Estimates, from a fitted model

IIRC the ML-estimated E_g of CsBaPS4 is around 4.07 eV.
IIRC the ML-estimated E_g of MgCd3S4 is around 2.89 eV.
IIRC the ML-estimated E_g of RbZrCuO3 is around 3.15 eV.
IIRC the ML-estimated E_g of BaHg2P2 is around 0.81 eV.